# Learned estimates of DFT results for known or invented materials (not simulated directly)

Task: estimate the ML-r2SCAN+U result for Sr3Mn2SiP6O23 (P21).
Answer: longitudinal acoustic velocity 5.79 km s⁻¹

Task: estimate the ML-r2SCAN+rVV10 result for Pt (111) on ScN (001).
Answer: interface distance d_int 2.30 Å

Q: What does ML-HSE06 give for ZnHf(AsO4)2 (C2/m)?
A: The electronic polarisability is 15.7 Å³ per formula unit.

Task: estimate the ML-r2SCAN shifted to the HSE06 gap result for NaIn2F7 (Cmmm).
Answer: refractive index at 589 nm for light polarized along c 1.44